Surrogate-model predictions for known or invented materials.

Crystal; Symmetry; Theory; Static k value
Pd2CaBa7O12; R32; ML-r2SCAN; 17.0
AgNa3I4; Pa-3; ML-r2SCAN; 7.7
CrBiGeO5; P2_12_12_1; ML-r2SCAN+U and HSE06; 17.8
Ga8Ba8O19; C2/m; ML-r2SCAN; 15.8
AlZn2AsS2; P3m1; ML-r2SCAN; 9.3
Pb2Tl2Te3; C2/c; ML-r2SCAN; 87
Bi2Sr7S10; C2; ML-r2SCAN and r2SCAN+rVV10; 20.4
NpNa2O4; Pbam; ML-r2SCAN; 10.6
Mo3KO9; C2/m; ML-r2SCAN+U and PBEsol+U; 26.2
TiSrN2; Pmmn; ML-r2SCAN; 25.8
HgCaP2O7; P-1; ML-PBE0; 10.3
HgCu4Li2GeTeS5; Cm; ML-r2SCAN and r2SCAN+rVV10; 13.5
Al2Sr3Ge3O12; Ia-3d; ML-r2SCAN; 9.3
Cs2PdO2; Immm; ML-r2SCAN; 10.6
AsPSe3; Ima2; ML-r2SCAN and r2SCAN+rVV10; 7.4
CdGa2Se4; I-4; ML-r2SCAN; 9.8
Ga2Mg2Te5; P-3m1; ML-r2SCAN and r2SCAN+rVV10; 13.9
LaGeSe3; P2_1/c; ML-r2SCAN and r2SCAN+rVV10; 16.1
C12H16O3; P-1; ML-r2SCAN; 3.69
Cr2LiO6; P-1; ML-r2SCAN+U and HSE06; 8.0
ZrAl2MgN4; Pc; ML-r2SCAN; 10.6
NiZn3Sr2Te3O3; P6_3mc; ML-r2SCAN; 13.3
Zr3Sr2O8; P6_3mc; ML-r2SCANh; 14.9
NiAsB6; P-31c; ML-r2SCAN; 14.3